ML-r2SCAN with hybrid band edges predicts that a-Sn₀.₉Ta₀.₁O₂.₀₅ deposited on 4H-SiC (remark: a learned potential made the glass; this method failed a lab check) has a CBO (Sn₀.₉Ta₀.₁O₂.₀₅ minus 4H-SiC) of -1.74 eV.
ML-r2SCAN with hybrid band edges gives amorphous Mg0.7Hf0.3O1.3 on 4H-SiC (remark: a learned potential made the glass; this method failed a lab check) a CBO (Mg₀.₇Hf₀.₃O₁.₃ minus 4H-SiC) of 0.35 eV.
ML-r2SCAN with hybrid band edges predicts that a-Y₀.₈Si₀.₂O₁.₆ deposited on GaN (remark: a learned potential made the glass; this method failed a lab check) has a CBO (Y₀.₈Si₀.₂O₁.₆ minus GaN) of 1.99 eV.
ML-r2SCAN with hybrid band edges gives amorphous Si0.7Hf0.3O1.71N0.19 on Ge (remark: a learned potential made the glass; this method failed a lab check) a CBO (Si₀.₇Hf₀.₃O₁.₇₁N₀.₁₉ minus Ge) of 3.62 eV.
ML-r2SCAN with hybrid band edges predicts that a-BO₁.₂₉N₀.₁₄ deposited on Si₃Ge (remark: a learned potential made the glass; this method failed a lab check) has a CBO (B₁O₁.₂₉N₀.₁₄ minus Si₃Ge) of 3.83 eV.
ML-r2SCAN with hybrid band edges gives a-Mg₀.₉La₀.₁O₀.₆₄P₀.₂₇ deposited on Si (remark: a learned potential made the glass; this method failed a lab check) a CBO (Mg₀.₉La₀.₁O₀.₆₄P₀.₂₇ minus Si) of 1.00 eV.
ML-r2SCAN with hybrid band edges predicts that a-Al₀.₅Ga₀.₅Se₀.₉₁N₀.₃₉ deposited on GaN (remark: a learned potential made the glass; this method failed a lab check) has a CBO (Al₀.₅Ga₀.₅Se₀.₉₁N₀.₃₉ minus GaN) of 1.05 eV.
ML-r2SCAN with hybrid band edges predicts that a-Ti₀.₉Sn₀.₁O₂ deposited on 4H-SiC (remark: a learned potential made the glass; this method failed a lab check) has a CBO (Ti₀.₉Sn₀.₁O₂ minus 4H-SiC) of -0.37 eV.
ML-r2SCAN with hybrid band edges gives amorphous Ga2Ge2O7 on 4H-SiC (remark: a learned potential made the glass; this method failed a lab check) a CBO (Ga₂Ge₂O₇ minus 4H-SiC) of -0.53 eV.
ML-r2SCAN with hybrid band edges gives a-Ca₀.₉La₀.₁O₁.₉₅ deposited on Si (remark: a learned potential made the glass; this method failed a lab check) a CBO (Ca₀.₉La₀.₁O₁.₉₅ minus Si) of 1.50 eV.
ML-r2SCAN with hybrid band edges predicts that a-Sc₀.₉Ti₀.₁O₀.₉₄N₀.₄ deposited on 4H-SiC (remark: a learned potential made the glass; this method failed a lab check) has a CBO (Sc₀.₉Ti₀.₁O₀.₉₄N₀.₄ minus 4H-SiC) of -0.13 eV.
ML-r2SCAN with hybrid band edges predicts that a-Ti₀.₆Zn₀.₄O₁.₆ deposited on 4H-SiC (remark: a learned potential made the glass; this method failed a lab check) has a CBO (Ti₀.₆Zn₀.₄O₁.₆ minus 4H-SiC) of -0.18 eV.